## Bi$_4$RaO$_7$ (Pnma)
ML-hybrid DFT (HSE06) results
estimated VBM–CBM gap: 3.33 eV

## Pd$_6$Sb$_2$S (I4/m)
ML-hybrid DFT (HSE06) results
estimated VBM–CBM gap: 0.00 eV

## MnKRbS$_3$ (P$\bar{1}$)
ML-hybrid DFT (HSE06) results
estimated VBM–CBM gap: 1.00 eV

## Zn$_8$O$_7$Te (F$\bar{4}$3m)
ML-GW (G0W0 from r2SCAN) results
estimated VBM–CBM gap: 1.54 eV

## FeInCrEuLa$_2$O$_9$ (Pcca)
ML-hybrid DFT (HSE06) results
estimated VBM–CBM gap: 2.13 eV

## Tl$_6$Al$_2$BeB$_6$S$_{19}$ (Cmcm)
ML-hybrid DFT (HSE06) results
estimated VBM–CBM gap: 2.81 eV

## TaHoSn$_2$O$_6$ (Fm$\bar{3}$m)
ML-hybrid DFT (HSE06) results
remark: 4f levels left out
estimated VBM–CBM gap: 2.61 eV

## Ca3Na3P (Cmcm)
ML-hybrid DFT (HSE06) results
estimated VBM–CBM gap: 0.00 eV

## Cs$_2$Fe$_2$GeO$_{11}$P$_2$ (P321)
ML-hybrid DFT (HSE06) results
estimated VBM–CBM gap: 4.29 eV

## PaCs$_3$Br$_6$ (P2$_1$/c)
ML-hybrid DFT (HSE06) results
estimated VBM–CBM gap: 1.88 eV

## AgSe$_2$O$_8$ (R3)
ML-hybrid DFT (HSE06) results
estimated VBM–CBM gap: 1.71 eV

## Na3MnH5 (I4/mcm)
ML-hybrid DFT (HSE06) results
estimated VBM–CBM gap: 3.93 eV

## Au$_2$Sn$_2$Ag$_2$CaF$_{14}$ (Cc)
ML-hybrid DFT (HSE06) results
estimated VBM–CBM gap: 2.27 eV

## barium magnesium disilicate (P$\bar{4}$2$_1$m)
ML-hybrid DFT (HSE06) results
estimated VBM–CBM gap: 6.21 eV

## WMnRbKN$_4$ (I4/mmm)
ML-hybrid DFT (HSE06) results
estimated VBM–CBM gap: 0.17 eV

## ZnY$_4$S$_3$ (I4/mmm)
ML-hybrid DFT (HSE06) results
estimated VBM–CBM gap: 0.00 eV

## Ruddlesden–Popper Nb$_2$SrLi$_2$O$_7$ (Cmcm)
ML-hybrid DFT (HSE06) results
estimated VBM–CBM gap: 3.30 eV

## CsRb3Cu2Te4 (Pbam)
ML-hybrid DFT (HSE06) results
estimated VBM–CBM gap: 0.95 eV

## Cs$_2$CBa (I$\bar{4}$2d)
ML-hybrid DFT (HSE06) results
estimated VBM–CBM gap: 0.12 eV

## Pu$_2$N$_2$Te (I4/mmm)
ML-hybrid DFT (HSE06) results
estimated VBM–CBM gap: 0.17 eV

## TePuS$_5$ (C2/c)
ML-hybrid DFT (HSE06) results
estimated VBM–CBM gap: 0.75 eV

## Zn$_2$NI (Pbca)
ML-hybrid DFT (HSE06) results
estimated VBM–CBM gap: 3.01 eV

## Ni$_8$Zn$_7$CdO$_{16}$ (R$\bar{3}$m)
ML-hybrid DFT (HSE06) results
estimated VBM–CBM gap: 3.07 eV

## NbPa$_2$Na$_3$N$_6$ (P$\bar{1}$)
ML-hybrid DFT (HSE06) results
estimated VBM–CBM gap: 2.86 eV

## Ta$_4$Sc$_5$NaO$_{18}$ (Cm)
ML-hybrid DFT (HSE06) results
estimated VBM–CBM gap: 5.39 eV

## Mn$_5$As$_4$H$_3$N$_6$O$_8$ (P$\bar{1}$)
ML-hybrid DFT (HSE06) results
estimated VBM–CBM gap: 3.23 eV

## La2U3Ta2Si3O23 (C2/c)
ML-hybrid DFT (HSE06) results
estimated VBM–CBM gap: 4.00 eV

## Zn$_3$GeO$_2$P$_2$ (Pmc2$_1$)
ML-hybrid DFT (HSE06) results
estimated VBM–CBM gap: 1.24 eV

## Au$_5$Cu$_3$SrSe$_9$ (Pnnm)
ML-HSE06+D3 results
estimated VBM–CBM gap: 0.37 eV

## Ba$_3$Si$_4$C$_2$ (Ibam)
ML-GW (G0W0 from r2SCAN) results
estimated VBM–CBM gap: 0.69 eV

## Si$_3$O$_3$N$_2$ (Cc)
ML-hybrid DFT (HSE06) results
estimated VBM–CBM gap: 6.46 eV

## TcSc$_{23}$Se$_{24}$S$_{24}$ (P1)
ML-hybrid DFT (HSE06) results
estimated VBM–CBM gap: 1.50 eV